Ba4MnZnIn4 in P4/mmm was studied in ML-r²SCAN, where its predicted band gap equals 0.00 eV. the interface between Tb and 4H-SiC(0001) was studied in ML-r²SCAN, where its interface energy equals 0.70 J/m².